Predictions of a model fitted to DFT (not first-principles results).

When Li2Hg2PdBr8 in C2/m is calculated with ML-r2SCAN and r2SCAN+rVV10, the static dielectric constant is 10.3.